Machine-learning estimates, not calculations

- wurtzite GaN, complex of Ta substituting for Ga and a H_i interstitial: ML-estimated HSE06 binding energy (positive if they attract) (Ta_Ga(0) + H_i(+1) → Ta_Ga–H_i(+1)) 1.51 eV
- wurtzite ZnO [P63mc], Cu on Zn's site next to I on O's site: ML-predicted HSE06 equilibrium binding energy at mid-gap 0.5 eV
- silicon, one C atom in an interstitial position next to one Na atom in an interstitial position: surrogate HSE06 Fermi-level-dependent binding energy at mid-gap 0.64 eV
- α-quartz GeO2, substitutional S on the O sublattice paired with Y at a Ge site: ML-predicted HSE06 pair binding energy (S_O(+1) + Y_Ge(0) → S_O–Y_Ge(+1)) 2.37 eV
- 4H-SiC, complex formed by vanadium on the Si site and a Na interstitial: ML-HSE06 hybrid DFT binding energy of the complex for neutral pair from neutral constituents (> 0 is attractive) 2.1 eV
- cuprite Cu2O, pair made of an interstitial vanadium atom and an interstitial K atom: surrogate HSE06 hybrid DFT binding energy Eb (Fermi level in the middle of the gap, energy released on pairing) -0.38 eV
- hexagonal La2O3, Al on La's site next to C on La's site: surrogate HSE06 binding energy (positive if they attract) (Fermi level at the conduction band's bottom) 0.16 eV
- wurtzite AlN, interstitial Cr beside substitutional Na on the Al sublattice: estimated HSE06 charge-conserving binding energy for Na_Al(-2) + Cr_i(+1) → Na_Al–Cr_i(-1) 1.76 eV
- zinc-blende GaAs, Si on As's site next to Te on As's site: surrogate HSE06 charge-neutral pair binding energy 1.63 eV
- anatase (TiO2), Ge-on-Ti substitution paired with a vacancy on the Ti sublattice at nearest-neighbour distance: ML-predicted HSE06 binding energy in the neutral charge state 0.33 eV
- HfO2 [Pca21], one Cr atom in an interstitial position immediately neighbouring a single S atom replacing O: estimated HSE06 binding energy (positive if they attract) (S_O(0) + Cr_i(-2) → S_O–Cr_i(-2)) 0.7 eV
- rutile SnO2, As on Sn's site next to interstitial N: ML-estimated HSE06 binding energy in the neutral charge state 1.46 eV